Estimates, from a fitted model

# ML-estimated atomic volume [Å^3]; ML-estimated thermal conductivity [W/(m K)]; ML-estimated formation energy [eV/atom]; ML-estimated Debye temperature [kelvin]; ML-estimated bulk modulus [GPa]
MgAs$_{2}$N$_{12}$S$_{18}$O$_{6}$Cl$_{12}$: 22.3, 1.60, -0.17, 178, 10
Ca$_{3}$Sm$_{2}$MoO$_{9}$: 13.63, 1.79, -3.21, 452, 130
CaSbCO$_{3}$F$_{3}$: 13.30, 1.28, -2.45, 303, 42
Al$_{4}$As$_{4}$Si$_{3}$O$_{16}$ [Iba2, no. 45]: 13.30, 3.22, -2.58, 478, 64
RbMn2P2HO9: 12.64, 2.35, -2.29, 392, 55
CsNOF$_{2}$: 19.31, 0.76, -1.45, 150, 13
CrCoAs: 12.90, 3.57, -0.28, 362, 140
Li$_{11}$Ge$_{3}$N$_{8}$: 9.54, 6.7, -0.64, 676, 80
NH$_{8}$C$_{4}$Br$_{4}$O$_{2}$ [C2/c, no. 15]: 13.88, 1.15, -0.34, 188, 11
VAgSb$_{2}$O$_{8}$: 12.37, 2.88, -1.61, 403, 120
PtMgSn$_{3}$ [I$\bar{4}$m2, no. 119]: 22.5, 24.2, -0.45, 220, 80
LiSbNO3F3: 12.92, 1.51, -1.59, 270, 24
Zr$_{3}$RhS$_{6}$: 19.72, 2.17, -1.60, 316, 80
Sr$_{7}$Al$_{13}$: 25.0, 23.2, -0.28, 349, 50
EuMnSF: 18.06, 2.33, -2.45, 284, 61
C$_{3}$O$_{2}$ICl: 19.54, 2.10, -0.31, 164, 9